GdB<sub>6</sub> contact on InP(110); ML-r2SCAN meta-GGA; interface energy per unit area 0.78 J/m^2
C1 Si1 Ti3 in Cmcm, (110) facet; ML-r2SCAN meta-GGA; vacuum work function 3.59 eV
O8 Sr1 Tc2 in R-3, (40-41) facet; ML-r2SCAN meta-GGA; valence band maximum below the vacuum level 8.54 eV
CuInO(AsO4) in P21/c; ML-r2SCAN+rVV10; predicted bandgap energy 1.47 eV
orthorhombic MgTe<sub>2</sub>O<sub>5</sub>(110)/orthorhombic MgGeN<sub>2</sub>(010) heterojunction; ML-r2SCAN+rVV10 with HSE06 band edges; VBM of MgTe<sub>2</sub>O<sub>5</sub> relative to MgGeN<sub>2</sub> 0.64 eV
Na4MnO4 in P-1, neutral O vacancy, O-rich; ML-r2SCAN+U; formation energy E<sub>f</sub> 3.48 eV
Na5 O16 Tb1 Te2 W2 in I4<sub>1</sub>/a; ML-HSE06 hybrid DFT (remark: 4f levels left out); predicted bandgap energy 4.92 eV
MoIr<sub>3</sub> contact on α-Ga<sub>2</sub>O<sub>3</sub>(0001); ML-r2SCAN with HSE06 band edges (remark: this method failed a lab check); electron Schottky barrier 1.20 eV